Ca5Au2 in contact with Si(001) by ML-r2SCAN with HSE06 band edges (remark: this method failed a lab check) => n-type SBH 0.21 eV
MoIr3 on c-BN(001) by ML-r2SCAN with HSE06 band edges (remark: this method failed a lab check) => n-type SBH 3.56 eV
MgRh on ZnO(0001) by ML-r2SCAN with HSE06 band edges (remark: this method failed a lab check) => n-type SBH -0.07 eV
ZrOs in contact with Si(001), with interfacial Bi by ML-r2SCAN with HSE06 band edges (remark: this method failed a lab check) => n-type SBH 0.23 eV